Machine-learning estimates, not calculations

At the ML-predicted hybrid DFT (HSE06) level, F substituting for C adjacent to Na substituting for C in zincblende SiC shows an Eb for neutral defects (positive means attraction) of 3.54 eV.

At the surrogate hybrid DFT (HSE06) level, In on Hf's site next to Ta on Hf's site in HfO2 in Pca21 (remark: shallow levels aren't counted) shows a transition level ε(2−/−) measured from the VBM of 5.34 eV.

According to estimated hybrid DFT (HSE06), S substituting for N adjacent to Ta substituting for Al in wurtzite AlN in P63mc, #186 has an Eb for (S(N)-Ta(Al))^{0} formed from S(N)^{0} + Ta(Al)^{0} (positive means attraction) of 1.1 eV.

According to estimated DFT (r2SCAN), Ge-vacancy-assisted migration of Ge-site Mn in diamond-cubic Ge (charge state +1) has a migration barrier of 1.01 eV.

At the estimated hybrid DFT (HSE06) level, O substituting for P adjacent to Zr substituting for Ga in zincblende GaP shows an Eb for (O(P)-Zr(Ga))^{2+} formed from O(P)^{+} + Zr(Ga)^{+} (positive means attraction) of 0.16 eV.